Estimates for ideal, clean interfaces

Compound	Theory	Remark	Work of separation [J/m²]
TiAl(101) on Ni2B(112) (CuAl2 structure)	surrogate r2SCAN+rVV10	this method has passed no lab check, and failed one on pairs that react	4.4
β′-TaRu(111) grown on cubic AuZn(110)	surrogate r2SCAN+rVV10	-	3.6
V(110)/Al-terminated AlB2(0001) (aluminium diboride type) interface	surrogate r2SCAN+rVV10	this method has passed no lab check, and failed one on pairs that react	4.2
tetragonal W5Si3(110) grown on cubic Mo3Si(110)	surrogate r2SCAN+rVV10	-	5.2
β-WP2(021) grown on hexagonal GaS(0001)	surrogate r2SCAN+rVV10	this method failed a lab check: work of separation	0.2
I41/amd HfSiO4(100) on Pnma Ca3SiO(110)	surrogate r2SCAN+rVV10	-	1.1
F-43m AlP(100) on I4/mmm Ba2HfS4(001)	surrogate r2SCAN+rVV10	-	0.8
Os(0001)/TiB(210) (FeB type) interface	surrogate r2SCAN+rVV10	this method has passed no lab check, and failed one on pairs that react	5.8